Surrogate-model predictions

ML-r²SCAN+rVV10 run on I4/mcm Ta2Ni(110) on P3121 Se(10-10) (remark: this method failed a lab check: work of separation) finished: work per unit area to separate the interface into two free surfaces = 4.34 J/m^2
ML-r²SCAN+rVV10 run on P63/mmc Co(10-11) on Fd-3m LaNi2(111) finished: work per unit area to separate the interface into two free surfaces = 3.14 J/m^2
ML-r²SCAN+rVV10 run on Fd-3m C(111) on F-43m ScPtSb(110) finished: work per unit area to separate the interface into two free surfaces = 3.42 J/m^2
ML-r²SCAN+rVV10 run on tetragonal tungsten disilicide (110) deposited on cubic HfRu(100) finished: work per unit area to separate the interface into two free surfaces = 4.84 J/m^2
ML-r²SCAN+rVV10 run on cubic tantalum carbide (100) deposited on cubic LaNi₂(100) finished: work per unit area to separate the interface into two free surfaces = 2.82 J/m^2
ML-r²SCAN+rVV10 run on tetragonal tin(100) deposited on delafossite PtCoO₂(0001) finished: work per unit area to separate the interface into two free surfaces = 4.21 J/m^2
ML-r²SCAN+rVV10 run on cubic magnesium aluminate (100) deposited on cubic gallium phosphide (110) finished: work per unit area to separate the interface into two free surfaces = 1.71 J/m^2
ML-r²SCAN+rVV10 run on tetragonal Ti₄O₅(100) deposited on orthorhombic indium vanadate (010) (remark: this method failed a lab check: work of separation) finished: work per unit area to separate the interface into two free surfaces = 2.54 J/m^2
ML-r²SCAN+rVV10 run on Sn(100) on MgTiO3(10−14) (ilmenite structure) (remark: this method failed a lab check: a work of adhesion's change between two substrates) finished: reversible work per unit area to separate the interface into two free surfaces = 0.48 J/m^2
ML-r²SCAN+rVV10 run on cubic scandium antimonide (100) deposited on rhombohedral Ge₄As₂Te₇(0001) (remark: this method failed a lab check: work of separation) finished: work per unit area to separate the interface into two free surfaces = 0.39 J/m^2
ML-r²SCAN+rVV10 run on monoclinic niobium diantimonide (001) deposited on hexagonal manganese bismuth (10-10) finished: work per unit area to separate the interface into two free surfaces = 1.59 J/m^2
ML-r²SCAN+rVV10 run on zirconia(111) (baddeleyite type) with a lanthanum(111) overlayer (remark: this method failed a lab check: a work of adhesion's change between two substrates) finished: reversible work per unit area to separate the interface into two free surfaces = 1.6 J/m^2
ML-r²SCAN+rVV10 run on Fd-3m HfW2(111) on Fm-3m AcH2(111) finished: work per unit area to separate the interface into two free surfaces = 2.48 J/m^2
ML-r²SCAN+rVV10 run on P-6m2 MoP(10-10) on P-421m BaSe3(001) (remark: this method failed a lab check: work of separation) finished: work per unit area to separate the interface into two free surfaces = 1 J/m^2
ML-r²SCAN+rVV10 run on P21/c As2Se3(010) on Pnma LaLuO3(100) finished: work per unit area to separate the interface into two free surfaces = 0.53 J/m^2
ML-r²SCAN+rVV10 run on cubic potassium oxide (111) deposited on tetragonal Th₂N₂Te(101) finished: work per unit area to separate the interface into two free surfaces = 1.32 J/m^2
ML-r²SCAN+rVV10 run on P-6m2 WN(10-10) on R-3m RbLaS2(0001) (remark: this method failed a lab check: work of separation) finished: work per unit area to separate the interface into two free surfaces = 0.28 J/m^2
ML-r²SCAN+rVV10 run on lithium niobate-structured lithium niobate (11−20) with a lanthanum(001) overlayer (remark: this method failed a lab check: a work of adhesion's change between two substrates) finished: reversible work per unit area to separate the interface into two free surfaces = 1.84 J/m^2
ML-r²SCAN+rVV10 run on P-3m1 Sb2Te(0001) on P63/mmc MnAs(10-11) finished: work per unit area to separate the interface into two free surfaces = 0.88 J/m^2
ML-r²SCAN+rVV10 run on cubic scandium trialuminide (100) deposited on cubic aluminum arsenide (110) (remark: this method failed a lab check: work of separation) finished: work per unit area to separate the interface into two free surfaces = 1.43 J/m^2
ML-r²SCAN+rVV10 run on fluorite-structured ceria(110) with a nickel(001) overlayer (remark: this method failed a lab check: a work of adhesion's change between two substrates) finished: reversible work per unit area to separate the interface into two free surfaces = 1.93 J/m^2
ML-r²SCAN+rVV10 run on hexagonal Ti₃Se₄(10-10) deposited on fcc gold(110) finished: work per unit area to separate the interface into two free surfaces = 1.58 J/m^2
ML-r²SCAN+rVV10 run on NaCl-type neodymium monosulfide (100) deposited on cubic TiRu(110) finished: work per unit area to separate the interface into two free surfaces = 2.1 J/m^2
ML-r²SCAN+rVV10 run on tetragonal niobium phosphide (103) deposited on orthorhombic titanium monosilicide (210) finished: work per unit area to separate the interface into two free surfaces = 2.36 J/m^2
ML-r²SCAN+rVV10 run on Fm-3m NbN(100) on Im-3m Ta(100) finished: work per unit area to separate the interface into two free surfaces = 2.91 J/m^2
ML-r²SCAN+rVV10 run on rhombohedral trinickel diselenide (10-11) deposited on orthorhombic lead(II) oxide (100) (remark: this method failed a lab check: work of separation) finished: work per unit area to separate the interface into two free surfaces = 0.34 J/m^2
ML-r²SCAN+rVV10 run on orthorhombic SrNbO₃(100) deposited on tetragonal HgCdTe₂(100) [zincblende (110)] (remark: this method failed a lab check: work of separation) finished: work per unit area to separate the interface into two free surfaces = 1.45 J/m^2
ML-r²SCAN+rVV10 run on Fm-3m PbS(110) on Pnma LaLuO3(001) finished: work per unit area to separate the interface into two free surfaces = 1.08 J/m^2
ML-r²SCAN+rVV10 run on P4/mmm PdHg(101) on R-3m RbTbSe2(10-14) (remark: this method failed a lab check: work of separation) finished: work per unit area to separate the interface into two free surfaces = 0.7 J/m^2
ML-r²SCAN+rVV10 run on cubic calcium sulfide (100) deposited on α-NdB₃O₆(10-1) finished: work per unit area to separate the interface into two free surfaces = 0.6 J/m^2
ML-r²SCAN+rVV10 run on P4/mmm MnPt(101) on Pm-3m PrMg(111) finished: work per unit area to separate the interface into two free surfaces = 3.01 J/m^2
ML-r²SCAN+rVV10 run on cubic LaCd(100) deposited on tetragonal CuAu(001) finished: work per unit area to separate the interface into two free surfaces = 3.06 J/m^2